Surrogate-model predictions

zinc-blende InP (F-43m), Si atom occupying an In site next to a Cr atom at an interstitial site
functional: ML-estimated HSE06
remark: shallow levels aren't counted
+3/+2 level, VBM-referenced: 0.05 eV

Hf0.5Zr0.5O2 in hafnia's polar orthorhombic form, with Hf and Zr in alternate (001) planes, Hf vacancy immediately neighbouring the Ca-on-Hf substitution
functional: ML-HSE06
remark: shallow levels aren't counted
transition level above valence band (-2/-3): 2.03 eV

α-Al2O3, substitutional Sn on the Al site and a single Ni interstitial side by side
functional: ML-predicted HSE06
remark: shallow levels aren't counted
-1/-2 thermodynamic level (from VBM): 7.85 eV

α-BeO, I substituting for O in the first coordination shell of a single B atom replacing Be
functional: ML-predicted HSE06
remark: shallow levels aren't counted
0/-2 level, VBM-referenced: 7.65 eV

diamond (C), complex of an extra, interstitial hydrogen atom and a Li_i interstitial
functional: estimated HSE06
remark: shallow levels aren't counted
+1/0 charge-state transition energy above the VBM: 1.86 eV

low quartz (SiO2), Zn on Si's site next to interstitial N
functional: surrogate HSE06
remark: shallow levels aren't counted
transition level above valence band (-2/-3): 5.76 eV

polar orthorhombic HfO2, Lu on Hf's site next to Nb on Hf's site
functional: surrogate HSE06
remark: shallow levels aren't counted
energy of the -1/-2 transition above the valence band top: 4.7 eV

4H-SiC, C substituting for Si and the I-on-Si substitution on neighbouring sites
functional: surrogate HSE06
remark: shallow levels aren't counted
ε(+1/0) referenced to the valence band edge: 2.35 eV

wurtzite AlN, one Mn atom in place of a host Al atom next to a vacancy left by a missing N atom
functional: ML-predicted HSE06
remark: shallow levels aren't counted
energy of the 0/-1 transition above the valence band top: 4.34 eV

wurtzite ZnO (P63mc), nearest-neighbor pair of Mo replacing a Zn atom and Al at a Zn site
functional: ML-HSE06
remark: shallow levels aren't counted
(+3/+2) level measured from the valence band maximum: 1.4 eV

ZrSiO4 (I41/amd), F replacing an O atom paired with a C_i interstitial
functional: ML-HSE06
remark: shallow levels aren't counted
transition level above valence band (0/-1): 3.95 eV

hexagonal GaN, single Ga vacancy and Si on the N sublattice side by side
functional: ML-predicted HSE06
remark: shallow levels aren't counted
thermodynamic charge transition level (0/-2) from the valence band: 2.44 eV

2H-WS2 (P63/mmc), single Zn atom replacing W adjacent to the O-on-S substitution
functional: estimated HSE06
remark: shallow levels aren't counted
transition level above valence band (-1/-2): 0.69 eV

sinoite (Si2N2O), nearest-neighbour configuration of substitutional Be on the Si site and a single Mn atom replacing Si
functional: ML-HSE06
remark: shallow levels aren't counted
(-1/-2) level measured from the valence band maximum: 2.68 eV

β-Ga2O3, germanium at a gallium site beside boron substituting for gallium
functional: ML-HSE06
remark: shallow levels aren't counted
+2/+1 ionization level above the VBM: 0.29 eV

Si, interstitial vanadium complexed with a substitutional As dopant
functional: ML-estimated HSE06
remark: shallow levels aren't counted
(+1/+2) defect level above the top of the valence band: 0.54 eV

bixbyite Y2O3, complex of arsenic replacing an oxygen atom and silicon substituting for oxygen
functional: estimated HSE06
remark: shallow levels aren't counted
thermodynamic charge transition level (+7/+5) from the valence band: 0.81 eV

zinc-blende SiGe (F-43m), O_Si-Sn_Ge complex, an ordered alloy
functional: ML-estimated HSE06
remark: shallow levels aren't counted
+1/0 ionization level above the VBM: 0.28 eV

BN (F-43m), defect pair of interstitial vanadium and interstitial vanadium
functional: ML-predicted HSE06
remark: shallow levels aren't counted
ε(2+/1+) − Ev: 3.22 eV

rock-salt MgO, F_O-V_O complex
functional: ML-estimated HSE06
remark: shallow levels aren't counted
thermodynamic +2/+1 level above the valence band: 3.3 eV

tetragonal rutile SnO2, C in place of one O atom paired with a Mn_i interstitial
functional: ML-predicted HSE06
remark: shallow levels aren't counted
transition level above valence band (+4/+3): 1.17 eV

hexagonal La2O3, Cl occupying one O site with the Sn-on-La substitution as its nearest neighbour
functional: ML-HSE06
remark: shallow levels aren't counted
E(0/-2) − E_VBM: 4.61 eV

zinc-blende GaAs, arsenic vacancy beside arsenic replacing a gallium atom
functional: surrogate HSE06
remark: shallow levels aren't counted
(+2/+1) level measured from the valence band maximum: 0.16 eV

bixbyite In2O3 (Ia-3), extra F atom between lattice sites and a single Y atom replacing In side by side
functional: surrogate HSE06
remark: shallow levels aren't counted
E(+1/0) − E_VBM: 0.16 eV

fluorite CeO2, Cd_Ce-Be_i pair
functional: ML-estimated HSE06
remark: shallow levels aren't counted
+1/0 ionization level above the VBM: 0.65 eV

rutile TiO2 (P42/mnm), C in place of one O atom next to an extra, interstitial Mn atom
functional: estimated HSE06
remark: shallow levels aren't counted
+7/+5 ionization level above the VBM: 1.86 eV

tetragonal SrTiO3, Mg on Sr's site next to interstitial Fe
functional: ML-HSE06
remark: shallow levels aren't counted
+2/+1 charge-state transition energy above the VBM: 1.72 eV

β-Si3N4 (P63/m), interstitial Fe beside P substituting for Si
functional: ML-predicted HSE06
remark: shallow levels aren't counted
-2/-3 level, VBM-referenced: 5.14 eV

zinc-blende BAs, 1NN complex of the I-on-As substitution with a single Cu interstitial
functional: ML-HSE06
remark: shallow levels aren't counted
+3/+1 charge-state transition energy above the VBM: 0.53 eV

zinc-blende GaSb, nearest-neighbour pair of one Cr atom in an interstitial position and the V_Ga defect
functional: ML-predicted HSE06
remark: shallow levels aren't counted
E(0/-1) − E_VBM: 0.08 eV

rutile GeO2, complex of a Na_Ge substitution and a silicon atom occupying a germanium site
functional: ML-predicted HSE06
remark: shallow levels aren't counted
0/-1 level, VBM-referenced: 0.86 eV

zircon-type HfSiO4, silver in place of one silicon atom paired with a strontium atom occupying a hafnium site
functional: ML-predicted HSE06
remark: shallow levels aren't counted
0/-1 charge-state transition energy above the VBM: 1.19 eV